Machine-learning estimates for possibly hypothetical materials

Calculations on C2/c Nb2O5(001) on P4/nmm SnO(001) with ML-r2SCAN+rVV10 (remark: this method failed a lab check) yield an interface separation energy of 0.4 J m⁻². With ML-r2SCAN+rVV10, we obtain for P21/c Pt5Se4(001) on Fm-3m HfC(100) (remark: this method failed a lab check) an interface separation energy of 1.4 J m⁻².